Surrogate-model predictions for materials that may not exist:

Crystal, Method, Remark, Result
amorphous Si-Mg-Sc-O (cation ratio Si:Mg:Sc = 73:16:11), ML-r2SCAN, a learned potential made the glass, estimated gap with tail states 4.38 eV
"amorphous gallium-germanium-silicon (5 at.% Ga, 8 at.% Ge and 87 at.% Si)", ML-r2SCAN+D3, a learned potential made the glass, estimated energy gap excluding band tails 1.75 eV
amorphous Al64Ta36 oxide, ML-r2SCAN, a learned potential made the glass, estimated gap with tail states 3.86 eV
amorphous Si₂₈.₂Al₆.₇Sc₄.₃O₃₆.₅N₂₄.₃, ML-r2SCAN, a learned potential made the glass, estimated gap with tail states 3.08 eV